Within ML-r2SCAN with HSE06 band edges, a film of Os on SiGe(100) (remark: this method failed a lab check) is found to have a Φ_Bn of 0.66 eV.
Si on As's site in AlAs (F-43m) was studied in ML-HSE06 (remark: further charges may be stable), where its acceptor ionization energy (0/1-) equals 0.39 eV.
Within ML-r2SCAN+rVV10, the (001) La2PrIn2Pb surface (P-4, tetragonal) is found to have a WF of 3.13 eV.
Within ML-r2SCAN+rVV10, the (001) ZnInF4 surface (P1, triclinic) (from the bulk band edges) is found to have an IP of 6.56 eV.